Hf$_{0.73}$Al$_{0.16}$Zn$_{0.11}$O$_{1.81}$ glass
functional: ML-r2SCAN+rVV10
remark: a learned potential made the glass
mass density ρ$_m$: 8.44 g/cm^3

rhombohedral MgN$_2$O$_6$ in R-3, #148
functional: ML-r2SCAN
electron effective mass m*: 7.9 mₑ